Dy₂YTmO₈ in No. 11; ML-DFT (r2SCAN) (remark: 4f levels left out); predicted band gap 4.16 eV
LuThFeC₄ in No. 12; ML-DFT (r2SCAN); predicted band gap 0.00 eV
Sb₅Te₄ in No. 164; ML-r2SCAN+rVV10; bulk modulus 35.6 GPa
CsRbSc2O4 in P-6m2, (0001) surface, from the bulk band edges; ML-hybrid DFT (HSE06); ionization energy 2.09 eV
BiZn₂VO₆ in No. 62; ML-r2SCAN and r2SCAN+rVV10; electronic permittivity 4.48
tin dioxide (101) with a cobalt distannide (100) overlayer; ML-r2SCAN+rVV10 (remark: this method failed a lab check); work of separation 1.27 J/m²
C₁₃H₉Cu₂IN₄ in No. 11; ML-r2SCAN+rVV10; electron effective mass 4.0 electron masses
a-SiO₂/a-HfO₂ interface with C–Ga oxide interlayer (cation ratio 75:25); ML-DFT (r2SCAN) (remark: a learned potential made the glass; this method failed a lab check; the HfO2 is largely crystalline); threshold shift -0.369 V